Estimated by a model fitted to DFT

1. monoclinic HfO2, interstitial Se (Se(i)) diffusion, net charge +6: estimated DFT (r2SCAN) migration barrier 2.75 eV
2. sapphire (Al2O3), nearest-neighbor Nb(Al)–Y(Al) pair: surrogate hybrid DFT (HSE06) binding energy E_b (> 0 is attractive) for (Nb(Al)–Y(Al))′ formed from Nb(Al)′ + Y(Al)^× 0.52 eV